Predictions of a model fitted to DFT for real and hypothetical materials (not first-principles results)

ML-r2SCAN+rVV10 with HSE06 band edges run on Pnma SrSnO3(101) on I-42d CuAlSe2(110) finished: valence band offset (SrSnO3 relative to CuAlSe2) = -2.37 eV
ML-r2SCAN+rVV10 with HSE06 band edges run on Ga2TeSe2 (I41md), missing Te atom (v_Te), growth conditions giving the lowest defect formation energy (remark: further charges may be stable) finished: formation energy ΔEf with the Fermi level at the center of the bandgap = 2.04 eV